Neural-network predictions for real and hypothetical materials (not calculations).

When calcium metaphosphate (CaP2O6) (P2_12_12_1) is calculated with ML-DFT (r2SCAN), the splitting between the lowest and second-lowest conduction bands is 0.8 eV.